# Properties predicted by machine learning (not simulated directly)

ML-r2SCAN+rVV10 with HSE06 band edges run on Fm-3m CoSi2(110) on Pnma YFeO3(001) (remark: this method failed a lab check) finished: electron barrier = 0.94 eV
ML-r2SCAN+rVV10 with HSE06 band edges run on ZrN(100) (Fm-3m)/Sr4P2O(001) (I4/mmm), lattice match 3 (remark: this method failed a lab check) finished: electron barrier = -0.05 eV
ML-r2SCAN+rVV10 with HSE06 band edges run on AuSn(10-10) (P63/mmc)/BaBiO3(20-1) (C2/m) (remark: this method failed a lab check) finished: electron barrier = -0.13 eV
ML-r2SCAN+rVV10 with HSE06 band edges run on R-3m PdCoO2(0001) on Fm-3m Li3Sb(110) (remark: this method failed a lab check) finished: electron barrier = 0.67 eV
ML-r2SCAN+rVV10 with HSE06 band edges run on BaNbO3(110) (Pm-3m)/LaYO3(100) (Pnma) (remark: this method failed a lab check) finished: electron barrier = 2.25 eV
ML-r2SCAN+rVV10 with HSE06 band edges run on TiAl(110) (P4/mmm)/CdAs2(100) (I4122) (remark: this method failed a lab check) finished: electron barrier = 0.10 eV
ML-r2SCAN+rVV10 with HSE06 band edges run on Nb3B4(101) (Immm)/GaO2H(100) (Pnma) (remark: this method failed a lab check) finished: electron barrier = 0.88 eV
ML-r2SCAN+rVV10 with HSE06 band edges run on CoSi(100) (P213)/PtAs2(100) (Pa-3) (remark: this method failed a lab check) finished: electron barrier = 0.30 eV
ML-r2SCAN+rVV10 with HSE06 band edges run on CoSi(100) (P213)/LaCuO2(01-12) (R-3m) (remark: this method failed a lab check) finished: electron barrier = 1.56 eV
ML-r2SCAN+rVV10 with HSE06 band edges run on NbC(100) (Fm-3m)/Sr2Nb2O7(010) (Cmc21) (remark: this method failed a lab check) finished: electron barrier = 0.00 eV
ML-r2SCAN+rVV10 with HSE06 band edges run on W(100) (Im-3m)/ScAlN2(010) (Pmc21) [wurtzite (10-10)] (remark: this method failed a lab check) finished: electron barrier = 1.57 eV
ML-r2SCAN+rVV10 with HSE06 band edges run on Co(100) (Fm-3m)/La2Zr2O7(110) (Fd-3m) (remark: this method failed a lab check) finished: electron barrier = 1.94 eV
ML-r2SCAN+rVV10 with HSE06 band edges run on Fm-3m PaN(110) on Pm-3m RbAu(110) (remark: this method failed a lab check) finished: electron barrier = -0.25 eV
ML-r2SCAN+rVV10 with HSE06 band edges run on CoGe2(110) (Cmce)/BaWO4(001) (I41/a) (remark: this method failed a lab check) finished: electron barrier = 1.76 eV
ML-r2SCAN+rVV10 with HSE06 band edges run on Ta2C(01-11) (P-3m1)/La2O2S(0001) (P-3m1), lattice match 3 (remark: this method failed a lab check) finished: electron barrier = 0.86 eV
ML-r2SCAN+rVV10 with HSE06 band edges run on P63/mmc Ti2AlN(0001) on R3m GeTe(11-20) (remark: this method failed a lab check) finished: electron barrier = 0.36 eV